Estimates from a network trained on simulations for materials that may not exist (not calculations).

- glassy Ni55Co28B17: ML-r2SCAN (remark: a learned potential made the glass) density 8.5 g cm⁻³
- Si0.25S0.75 glass: ML-r2SCAN+rVV10 (remark: a learned potential made the glass) density 2.0 g cm⁻³
- glassy Co84Fe7Y7B2: ML-r2SCAN (remark: a learned potential made the glass) density 8.2 g cm⁻³
- Lu2O3-SiO2-WO3 glass (29 mol% Lu2O3 and 21.9 mol% WO3, balance SiO2): ML-r2SCAN+rVV10 (remark: a learned potential made the glass) density 6.0 g cm⁻³
- Al2O3-BaO-ZrO2 glass (37.9 mol% Al2O3 and 12.4 mol% ZrO2, balance BaO): ML-r2SCAN+rVV10 (remark: a learned potential made the glass) density 4.2 g cm⁻³
- Si0.97Zn0.03O1.24N0.48 glass: ML-r2SCAN+rVV10 (remark: a learned potential made the glass) density 2.5 g cm⁻³
- Ta2O5-Al2O3-HfO2 glass (25.7 mol% Al2O3 and 16.5 mol% HfO2, balance Ta2O5): ML-r2SCAN+rVV10 (remark: a learned potential made the glass) density 6.8 g cm⁻³
- ZnO-SiO2-Ga2O3 glass (22.3 mol% SiO2 and 6.4 mol% Ga2O3, balance ZnO): ML-r2SCAN+rVV10 (remark: a learned potential made the glass) density 4.7 g cm⁻³
- amorphous Al73Hf27 oxynitride with 50% N: ML-r2SCAN+rVV10 (remark: a learned potential made the glass) density 5.4 g cm⁻³
- Nb2O5-TiO2 glass (46.2 mol% TiO2, balance Nb2O5): ML-r2SCAN+rVV10 (remark: a learned potential made the glass) density 4.2 g cm⁻³
- amorphous Ta72Ti15Si13 oxide: ML-r2SCAN+rVV10 (remark: a learned potential made the glass) density 6.4 g cm⁻³
- SiO2-TiO2-B2O3 glass (29.5 mol% TiO2 and 5.3 mol% B2O3, balance SiO2): ML-r2SCAN+rVV10 (remark: a learned potential made the glass) density 2.5 g cm⁻³